Approximate values from a learned model for real and hypothetical materials (not calculations).

Task: estimate the ML-r²SCAN with HSE06 band edges result for RhGa on AlP(001) (remark: this method failed a lab check).
Answer: electron barrier 0.81 eV

Task: estimate the ML-r²SCAN with HSE06 band edges result for a film of Sc3In on CdZnTe2(001) (remark: this method failed a lab check).
Answer: electron barrier 0.39 eV

Task: estimate the ML-r²SCAN with HSE06 band edges result for a film of NbPtSi on AlGaSb2(001) (remark: this method failed a lab check).
Answer: electron barrier 0.55 eV

Task: estimate the ML-r²SCAN with HSE06 band edges result for a film of Nb3Au on H-terminated diamond(110) (remark: this method failed a lab check).
Answer: electron barrier 4.91 eV

Q: What does ML-r²SCAN with HSE06 band edges give for YPt2 on GaN(000-1) (remark: this method failed a lab check)?
A: The electron barrier is 0.34 eV.

Q: What does ML-r²SCAN with HSE06 band edges give for a film of ScSn2 on AlGaN2(0001) (remark: this method failed a lab check)?
A: The electron barrier is 1.77 eV.

Q: What does ML-r²SCAN with HSE06 band edges give for a film of TiPdGe on SiGe(110) (remark: this method failed a lab check)?
A: The electron barrier is 0.63 eV.

Q: What does ML-r²SCAN with HSE06 band edges give for YIr2 on InAs(001) (remark: this method failed a lab check)?
A: The electron barrier is -0.57 eV.

Task: estimate the ML-r²SCAN with HSE06 band edges result for a film of ZrAg on β-Ga2O3(-201) (remark: this method failed a lab check).
Answer: electron barrier -0.26 eV

Q: What does ML-r²SCAN with HSE06 band edges give for a film of Rh2P on SiGe(001) (remark: this method failed a lab check)?
A: The electron barrier is 0.65 eV.

Q: What does ML-r²SCAN with HSE06 band edges give for Co on GaN(000-1) (remark: this method failed a lab check)?
A: The electron barrier is 1.12 eV.

Q: What does ML-r²SCAN with HSE06 band edges give for a film of ErZn12 on Si(001), with Sn segregated at the interface (remark: this method failed a lab check; 4f levels left out)?
A: The electron barrier is 0.35 eV.

Task: estimate the ML-r²SCAN with HSE06 band edges result for a film of YPb2 on InGaAs2(001) (remark: this method failed a lab check).
Answer: electron barrier -0.41 eV

Task: estimate the ML-r²SCAN with HSE06 band edges result for a film of YRh2 on Si(001), with Ca segregated at the interface (remark: this method failed a lab check).
Answer: electron barrier 0.43 eV

Task: estimate the ML-r²SCAN with HSE06 band edges result for LaS on GaN(0001) (remark: this method failed a lab check).
Answer: electron barrier 0.26 eV

Q: What does ML-r²SCAN with HSE06 band edges give for a film of FeZn13 on Si(110) (remark: this method failed a lab check)?
A: The electron barrier is 0.57 eV.

Task: estimate the ML-r²SCAN with HSE06 band edges result for a film of AgZn on β-Ga2O3(100) (remark: this method failed a lab check).
Answer: electron barrier 0.36 eV

Task: estimate the ML-r²SCAN with HSE06 band edges result for a film of ScAg4 on InGaP2(001) (remark: this method failed a lab check).
Answer: electron barrier 0.59 eV

Task: estimate the ML-r²SCAN with HSE06 band edges result for a film of Hf2Ga3 on SiGe(110) (remark: this method failed a lab check).
Answer: electron barrier 0.57 eV

Q: What does ML-r²SCAN with HSE06 band edges give for a film of PdGa5 on Ge(001) (remark: this method failed a lab check)?
A: The electron barrier is 0.65 eV.

Q: What does ML-r²SCAN with HSE06 band edges give for CoSn2 on GaN(0001) (remark: this method failed a lab check)?
A: The electron barrier is 0.64 eV.

Task: estimate the ML-r²SCAN with HSE06 band edges result for W5Si3 on Ge(111) (remark: this method failed a lab check).
Answer: electron barrier 0.65 eV

Q: What does ML-r²SCAN with HSE06 band edges give for a film of Pd2As on AlSb(001) (remark: this method failed a lab check)?
A: The electron barrier is 0.98 eV.

Task: estimate the ML-r²SCAN with HSE06 band edges result for a film of TiH2 on H-terminated diamond(001) (remark: this method failed a lab check).
Answer: electron barrier 4.88 eV

Q: What does ML-r²SCAN with HSE06 band edges give for a film of TaRu on CdSe(000-1) (remark: this method failed a lab check)?
A: The electron barrier is 0.14 eV.

Q: What does ML-r²SCAN with HSE06 band edges give for a film of HfMo2 on InP(001) (remark: this method failed a lab check)?
A: The electron barrier is 0.31 eV.

Task: estimate the ML-r²SCAN with HSE06 band edges result for a film of TaB2 on AlN(000-1) (remark: this method failed a lab check).
Answer: electron barrier 2.46 eV

Q: What does ML-r²SCAN with HSE06 band edges give for RuGa on 4H-SiC(000-1) (remark: this method failed a lab check)?
A: The electron barrier is 1.77 eV.

Q: What does ML-r²SCAN with HSE06 band edges give for a film of NiB on ZnO(000-1) (remark: this method failed a lab check)?
A: The electron barrier is -0.12 eV.

Task: estimate the ML-r²SCAN with HSE06 band edges result for a film of V2Ga5 on N-terminated diamond(001) (remark: this method failed a lab check).
Answer: electron barrier 3.26 eV

Q: What does ML-r²SCAN with HSE06 band edges give for a film of NbC on BAs(110) (remark: this method failed a lab check)?
A: The electron barrier is 1.41 eV.

Q: What does ML-r²SCAN with HSE06 band edges give for a film of Fe5Si3 on Si(111), with Ca segregated at the interface (remark: this method failed a lab check)?
A: The electron barrier is 0.26 eV.